Surrogate-model predictions for possibly hypothetical materials (not calculations).

[ML-DFT (r2SCAN)] TiP2O7 (space group P21), (001) surface plane: ionisation energy = 9.00 eV
[ML-r2SCAN+rVV10] BaLaCuTe3 (space group Cmcm), (001) surface plane: ionisation energy = 4.73 eV
[ML-r2SCAN+rVV10] La3MoS6 (space group P2/m), (10-2) surface plane: ionisation energy = 4.93 eV
[ML-DFT (r2SCAN)] LiYMg2F8 (space group I422), (112) surface plane: ionisation energy = 8.91 eV
[ML-DFT (r2SCAN)] BiMgPO6 (space group P42nm), (101) surface plane: ionisation energy = 7.10 eV
[ML-DFT (r2SCAN)] LiSbBi2O6 (space group C2/c), (11-1) surface plane: ionisation energy = 5.57 eV
[ML-DFT (r2SCAN)] K3LaCe2Se6 (space group C2/m), (310) surface plane: ionisation energy = 3.17 eV
[ML-DFT (r2SCAN)] Si3PCl (space group Pca21), (100) surface plane: ionisation energy = 5.50 eV
[ML-r2SCAN+rVV10] Pb2ZnO2Br2 (space group C2/m), (20-1) surface: ionisation energy = 6.15 eV
[ML-DFT (r2SCAN)] Ca2GeO4 (space group Imma), (123) surface plane: ionisation energy = 4.96 eV
[ML-DFT (r2SCAN)] ZnAsP (space group Pna21), (110) surface plane: ionisation energy = 4.96 eV
[ML-r2SCAN+rVV10] Hf2O3Se (space group P4/nmm), (102) surface: ionisation energy = 5.26 eV
[ML-DFT (r2SCAN)] SrMg7Mo8O32 (space group P-1), (01-1) surface: ionisation energy = 7.75 eV
[ML-r2SCAN+rVV10] SrRuO4 (space group Pbcn), (310) surface plane: ionisation energy = 5.56 eV
[ML-r2SCAN+rVV10] PdCl5 (space group P1), (01-1) surface plane: ionisation energy = 7.36 eV
[ML-r2SCAN+rVV10] Sr2CdSb2 (space group Cmc21), (130) surface plane: ionisation energy = 3.52 eV
[ML-DFT (r2SCAN)] HAlO2 (space group P21), (001) surface: ionisation energy = 6.85 eV
[ML-r2SCAN+rVV10] PbTeS2 (space group P-421m), (101) surface plane: ionisation energy = 5.09 eV
[ML-r2SCAN+U] Rb2Ni2Si2O7 (space group P-31m), (10-10) surface: ionisation energy = 3.75 eV
[ML-DFT (r2SCAN)] BaLaMgRuO6 (space group Pc), (010) surface plane: ionisation energy = 5.10 eV
[ML-DFT (r2SCAN)] Tl2HgVSe4 (space group I-42m), (110) surface plane: ionisation energy = 4.72 eV
[ML-DFT (r2SCAN)] LiCdBO3 (space group P-1), (001) surface plane: ionisation energy = 6.07 eV
[ML-r2SCAN+U] NiGa2O4 (space group Imma), (001) surface plane: ionisation energy = 8.15 eV
[ML-DFT (r2SCAN)] Be3WN4 (space group C2), (100) surface plane: ionisation energy = 5.85 eV
[ML-DFT (r2SCAN)] SrHf(PO4)2 (space group C2/c), (101) surface plane: ionisation energy = 7.32 eV
[ML-r2SCAN+rVV10] PdTi3O8 (space group I-42d), (110) surface plane: ionisation energy = 7.31 eV
[ML-DFT (r2SCAN)] Cs4SnGe8 (space group Pmn21), (110) surface: ionisation energy = 2.91 eV
[ML-DFT (r2SCAN)] K4Ca3BeN4 (space group Cmcm), (131) surface: ionisation energy = 1.66 eV
[ML-r2SCAN+D4] Ag3CuTa8F48 (space group P-1), (100) surface: ionisation energy = 9.20 eV
[ML-DFT (r2SCAN)] Pd3Gd4O12 (space group I-43d), (110) surface: ionisation energy = 5.04 eV
[ML-DFT (r2SCAN)] CaSnN2 (space group Fd-3m), (311) surface plane: ionisation energy = 3.61 eV
[ML-DFT (r2SCAN)] Tm3AlO6 (space group P-1), (-111) surface plane (remark: 4f levels left out): ionisation energy = 6.09 eV